Surrogate-model predictions

{"compound": "Ti6O(0001) (P-31c) on CaPdF6(01-12) (R-3)", "method": "estimated r2SCAN+rVV10", "remark": "this method failed a lab check: work of separation", "work of separation [J/m²]": 7.79}